A fitted model's guesses for materials that may not exist (not calculations).

[ML-r2SCAN] AlHo4Zn (space group C2/m): volume-normalized absorption cross section of a small nanosphere in water (400–700 nm) = 15.6 μm²/μm³
[ML-r2SCAN] Cu2LaSb2 (space group C2): volume-normalized absorption cross section of a small nanosphere in water (400–700 nm) = 13.3 μm²/μm³
[ML-r2SCAN] CoPdZn (space group P4/nmm): volume-normalized absorption cross section of a small nanosphere in water (400–700 nm) = 18.5 μm²/μm³
[ML-r2SCAN] C6Ge2In2Mn9Sc7 (space group P3m1): volume-normalized absorption cross section of a small nanosphere in water (400–700 nm) = 15.4 μm²/μm³
[ML-r2SCAN] Ge4Ni2OTm4 (space group C2/m): volume-normalized absorption cross section of a small nanosphere in water (400–700 nm) = 14.6 μm²/μm³
[ML-r2SCAN] Ga3La2Ni4Zn (space group Pm): volume-normalized absorption cross section of a small nanosphere in water (400–700 nm) = 20.6 μm²/μm³
[ML-r2SCAN] Hf2NNbTi (space group P4/mmm): volume-normalized absorption cross section of a small nanosphere in water (400–700 nm) = 14.7 μm²/μm³
[ML-r2SCAN] FePdZn (space group I4mm): volume-normalized absorption cross section of a small nanosphere in water (400–700 nm) = 20.2 μm²/μm³
[ML-r2SCAN] BaPt5Si3 (space group C2/m): volume-normalized absorption cross section of a small nanosphere in water (400–700 nm) = 18.2 μm²/μm³
[ML-r2SCAN] Ba4MgCd2 (space group R-3m): volume-normalized absorption cross section of a small nanosphere in water (400–700 nm) = 32.3 μm²/μm³
[ML-r2SCAN] Na2Sm2Ge3 (space group Cmcm): volume-normalized absorption cross section of a small nanosphere in water (400–700 nm) = 12.4 μm²/μm³
[ML-r2SCAN] Ba6Sr9Ca3Y2Mg12 (space group Immm): volume-normalized absorption cross section of a small nanosphere in water (400–700 nm) = 43.0 μm²/μm³
[ML-r2SCAN+rVV10] La3Sb2As (space group Immm): volume-normalized absorption cross section of a small nanosphere in water (400–700 nm) = 10.9 μm²/μm³
[ML-r2SCAN] Ba3CaZn2 (space group P4mm): volume-normalized absorption cross section of a small nanosphere in water (400–700 nm) = 42.5 μm²/μm³
[ML-r2SCAN] HfPdIn11 (space group C2/m): volume-normalized absorption cross section of a small nanosphere in water (400–700 nm) = 8.04 μm²/μm³
[ML-r2SCAN] Mg4Mo2Ru6SnV (space group P-3m1): volume-normalized absorption cross section of a small nanosphere in water (400–700 nm) = 8.12 μm²/μm³
[ML-r2SCAN] Ge2IrPtSr (space group I-4m2): volume-normalized absorption cross section of a small nanosphere in water (400–700 nm) = 18.5 μm²/μm³
[ML-r2SCAN] Cr6Mo16IrRh (space group Fmm2): volume-normalized absorption cross section of a small nanosphere in water (400–700 nm) = 8.64 μm²/μm³
[ML-r2SCAN] PtRu7 (space group P-6m2): volume-normalized absorption cross section of a small nanosphere in water (400–700 nm) = 5.77 μm²/μm³
[ML-r2SCAN] P3SbZr4 (space group P63/mmc): volume-normalized absorption cross section of a small nanosphere in water (400–700 nm) = 16.7 μm²/μm³
[ML-r2SCAN] CuFe5Sb2 (space group I4/mmm): volume-normalized absorption cross section of a small nanosphere in water (400–700 nm) = 16.3 μm²/μm³
[ML-r2SCAN] MgRh2Sc2 (space group P4/mmm): volume-normalized absorption cross section of a small nanosphere in water (400–700 nm) = 20.6 μm²/μm³
[ML-r2SCAN] Ba2SrZn4Ga3Ni7Ir (space group P-4m2): volume-normalized absorption cross section of a small nanosphere in water (400–700 nm) = 21.6 μm²/μm³
[ML-r2SCAN] CsPdGa2 (space group R-3m): volume-normalized absorption cross section of a small nanosphere in water (400–700 nm) = 27.6 μm²/μm³
[ML-r2SCAN] Ca2Fe12Mo3Sr (space group F-43m): volume-normalized absorption cross section of a small nanosphere in water (400–700 nm) = 12.6 μm²/μm³
[ML-r2SCAN] Ga3La3Ni2 (space group C2/m): volume-normalized absorption cross section of a small nanosphere in water (400–700 nm) = 17.3 μm²/μm³
[ML-r2SCAN+rVV10] Ba2GaPd2Zn (space group Ibam): volume-normalized absorption cross section of a small nanosphere in water (400–700 nm) = 27.9 μm²/μm³
[ML-r2SCAN] Fe2PtSc6SiZr4 (space group Cmmm): volume-normalized absorption cross section of a small nanosphere in water (400–700 nm) = 14.8 μm²/μm³
[ML-r2SCAN] MgScGaAl (space group F-43m): volume-normalized absorption cross section of a small nanosphere in water (400–700 nm) = 10.6 μm²/μm³
[ML-r2SCAN] Ge3MgRh3Sc2 (space group Amm2): volume-normalized absorption cross section of a small nanosphere in water (400–700 nm) = 15.3 μm²/μm³
[ML-r2SCAN] Al6Cu3Ti (space group P3m1): volume-normalized absorption cross section of a small nanosphere in water (400–700 nm) = 10.2 μm²/μm³
[ML-r2SCAN] InPb3Sr5 (space group P63/mcm): volume-normalized absorption cross section of a small nanosphere in water (400–700 nm) = 22.8 μm²/μm³